These calculated values have been blurred a little, so none is exact

{"compound": "zircon-type ZrSiO4", "space_group": "No. 141", "system": "diffusion of interstitial La, q = +3", "method": "approximate DFT (r2SCAN)", "remark": "In r2SCAN a form with the displaced host atom further from the guest, or the host further rearranged, lies up to 0.2 eV below the lowest compact form", "barrier to migration in the [0 0 1] direction [eV]": 1.85}
{"compound": "monoclinic HfO2", "system": "S_O-Ti_Hf", "method": "approximate hybrid DFT (HSE06)", "(0/−1) acceptor level below the conduction band [eV]": 1.44}
{"compound": "α-Al2O3", "system": "Ga_Al-La_Al", "method": "approximate hybrid DFT (HSE06)", "remark": "some electrons of Ga_Al(-2) may be the host's own", "association energy (positive means attraction) for (Ga_Al-La_Al)[−2] from Ga_Al[−2] + La_Al[0] [eV]": 0.7}
{"compound": "2H-WS2", "system": "O_S-H_i", "method": "approximate hybrid DFT (HSE06)", "association energy (positive means attraction) for EF at the VBM [eV]": 0.56}
{"compound": "wurtzite GaN", "space_group": "P63mc", "system": "Si on Ga's site next to Sn on Ga's site", "method": "approximate hybrid DFT (HSE06)", "association energy (positive means attraction) for neutral pair from neutral constituents [eV]": -0.44}
{"compound": "cubic Y2O3", "space_group": "Ia-3", "system": "N on O's site next to a vacancy of O", "method": "approximate hybrid DFT (HSE06)", "association energy (positive means attraction) for (N_O-V_O)[+1] from N_O[−1] + V_O[+2] [eV]": 1.16}
{"compound": "monoclinic ZrO2", "space_group": "No. 14", "system": "Al_Zr-Ga_Zr", "method": "approximate hybrid DFT (HSE06)", "remark": "the host may rearrange around Al_Zr–Ga_Zr(+2); the host may rearrange around Al_Zr(+1); the host may rearrange around Ga_Zr(+1)", "association energy (positive means attraction) for (Al_Zr-Ga_Zr)[+2] from Al_Zr[+1] + Ga_Zr[+1] [eV]": 1.89}
{"compound": "HfZrO4", "space_group": "No. 7", "system": "La_Zr-Ta_Hf, atomically ordered alloy", "method": "approximate hybrid DFT (HSE06)", "(+1/0) donor level above the valence band [eV]": 0.57}